{"compound": "ScLiTe2", "space_group": "I-4c2", "method": "ML-r2SCAN", "average lattice thermal conductivity κ_L at room temperature without isotope scattering (Boltzmann transport equation, r2SCAN) [W/(m K)]": 3.04}
{"compound": "Tb4GaSbS9", "space_group": "Aea2", "method": "ML-r2SCAN", "average lattice thermal conductivity κ_L at room temperature without isotope scattering (Boltzmann transport equation, r2SCAN) [W/(m K)]": 1.07}
{"compound": "neodymium heptatantalate", "space_group": "P1", "system": "temperature: 300", "method": "ML-r2SCAN", "average lattice thermal conductivity κ_L at room temperature without isotope scattering (Boltzmann transport equation, r2SCAN) [W/(m K)]": 3.4}
{"compound": "Ba3Sc2(PO4)4", "space_group": "P21/c", "system": "temperature: 300", "method": "ML-r2SCAN", "average lattice thermal conductivity κ_L at room temperature without isotope scattering (Boltzmann transport equation, r2SCAN) [W/(m K)]": 1.28}
{"compound": "LiBe4Ga2SbAs4", "space_group": "P213", "method": "ML-r2SCAN+rVV10", "average lattice thermal conductivity κ_L at room temperature without isotope scattering (Boltzmann transport equation, r2SCAN) [W/(m K)]": 9.3}
{"compound": "BeGeO3", "space_group": "Aem2", "system": "at a temperature of 300 K", "method": "ML-r2SCAN", "isotopically pure lattice thermal conductivity [W/(m K)]": 19.8}
{"compound": "bismuth orthoarsenate", "space_group": "I41/amd", "method": "ML-r2SCAN", "average lattice thermal conductivity κ_L at room temperature without isotope scattering (Boltzmann transport equation, r2SCAN) [W/(m K)]": 2.94}
{"compound": "Ag2InBO4", "space_group": "P-3m1", "method": "ML-r2SCAN", "average lattice thermal conductivity κ_L at room temperature without isotope scattering (Boltzmann transport equation, r2SCAN) [W/(m K)]": 8.8}
{"compound": "Ba2V2Te2O11", "space_group": "P21/m", "system": "at a temperature of 300 K", "method": "ML-r2SCAN+rVV10", "isotopically pure lattice thermal conductivity [W/(m K)]": 1.11}
{"compound": "Dion–Jacobson layered perovskite CsLaNb2O7", "method": "ML-r2SCAN", "average lattice thermal conductivity κ_L at room temperature without isotope scattering (Boltzmann transport equation, r2SCAN) [W/(m K)]": 3.03}
{"compound": "Zn3Fe2Al4O12", "space_group": "C2/m", "system": "at a temperature of 300 K", "method": "ML-r2SCAN+U", "isotopically pure lattice thermal conductivity [W/(m K)]": 20.1}
{"compound": "CsRbC2", "space_group": "Pnma", "method": "ML-r2SCAN", "average lattice thermal conductivity κ_L at room temperature without isotope scattering (Boltzmann transport equation, r2SCAN) [W/(m K)]": 0.97}
{"compound": "CaMn3Si2O8", "space_group": "Pmn21", "system": "at a temperature of 300 K", "method": "ML-r2SCAN+U", "isotopically pure lattice thermal conductivity [W/(m K)]": 2.27}
{"compound": "Tl2Sb2O(PO4)2", "space_group": "P-1", "method": "ML-r2SCAN", "average lattice thermal conductivity κ_L at room temperature without isotope scattering (Boltzmann transport equation, r2SCAN) [W/(m K)]": 0.64}
{"compound": "Rb8Li3AgP4", "space_group": "P1", "system": "at a temperature of 300 K", "method": "ML-r2SCAN+rVV10", "isotopically pure lattice thermal conductivity [W/(m K)]": 0.59}
{"compound": "SeCP2", "space_group": "I-42d", "method": "ML-r2SCAN+rVV10", "average lattice thermal conductivity κ_L at room temperature without isotope scattering (Boltzmann transport equation, r2SCAN) [W/(m K)]": 27.4}
{"compound": "Al2SiSe", "space_group": "I-42d", "method": "ML-r2SCAN", "average lattice thermal conductivity κ_L at room temperature without isotope scattering (Boltzmann transport equation, r2SCAN) [W/(m K)]": 20.3}
{"compound": "Cs2Ni3S4", "space_group": "Fmmm", "system": "at a temperature of 300 K", "method": "ML-r2SCAN+rVV10", "isotopically pure lattice thermal conductivity [W/(m K)]": 3.8}
{"compound": "Na2HgSiSe4", "space_group": "I-4", "method": "ML-r2SCAN+rVV10", "average lattice thermal conductivity κ_L at room temperature without isotope scattering (Boltzmann transport equation, r2SCAN) [W/(m K)]": 0.38}
{"compound": "Sm2MnGaO6", "space_group": "P21/c", "system": "at a temperature of 300 K", "method": "ML-r2SCAN+U", "isotopically pure lattice thermal conductivity [W/(m K)]": 5.4}
{"compound": "BiAgSe2", "space_group": "P3m1", "system": "temperature: 300", "method": "ML-r2SCAN", "average lattice thermal conductivity κ_L at room temperature without isotope scattering (Boltzmann transport equation, r2SCAN) [W/(m K)]": 0.53}
{"compound": "Lu2FeAlO6", "space_group": "R3", "system": "at a temperature of 300 K", "method": "ML-r2SCAN+U", "isotopically pure lattice thermal conductivity [W/(m K)]": 7.2}
{"compound": "ZnBi2O4", "space_group": "C2/m", "system": "at a temperature of 300 K", "method": "ML-r2SCAN", "isotopically pure lattice thermal conductivity [W/(m K)]": 2.49}
{"compound": "YRhB2O6", "space_group": "C2/c", "method": "ML-r2SCAN", "average lattice thermal conductivity κ_L at room temperature without isotope scattering (Boltzmann transport equation, r2SCAN) [W/(m K)]": 12.5}
{"compound": "Mg2AlGaSeS3", "space_group": "P-1", "method": "ML-r2SCAN", "average lattice thermal conductivity κ_L at room temperature without isotope scattering (Boltzmann transport equation, r2SCAN) [W/(m K)]": 4.0}
{"compound": "IrSb2", "space_group": "P21/c", "system": "at 300 K", "method": "ML-r2SCAN", "isotopically pure lattice thermal conductivity [W/(m K)]": 18.9}
{"compound": "CuSn2AlS4", "space_group": "I-4", "system": "temperature: 300", "method": "ML-r2SCAN", "average lattice thermal conductivity κ_L at room temperature without isotope scattering (Boltzmann transport equation, r2SCAN) [W/(m K)]": 1.61}
{"compound": "Ta2RhO6", "space_group": "C2/m", "system": "at 300 K", "method": "ML-r2SCAN+U", "isotopically pure lattice thermal conductivity [W/(m K)]": 12.2}
{"compound": "Sr4ZnO5", "space_group": "Pca21", "system": "at 300 K", "method": "ML-r2SCAN", "isotopically pure lattice thermal conductivity [W/(m K)]": 3.3}
{"compound": "Mg2SrCd2Te5", "space_group": "C2", "system": "temperature: 300", "method": "ML-r2SCAN", "average lattice thermal conductivity κ_L at room temperature without isotope scattering (Boltzmann transport equation, r2SCAN) [W/(m K)]": 1.46}
{"compound": "CdCu2O3", "space_group": "Cmc21", "system": "temperature: 300", "method": "ML-r2SCAN", "average lattice thermal conductivity κ_L at room temperature without isotope scattering (Boltzmann transport equation, r2SCAN) [W/(m K)]": 6.3}
{"compound": "GaAlC2", "space_group": "Pna21", "system": "temperature: 300", "method": "ML-r2SCAN+rVV10", "average lattice thermal conductivity κ_L at room temperature without isotope scattering (Boltzmann transport equation, r2SCAN) [W/(m K)]": 49}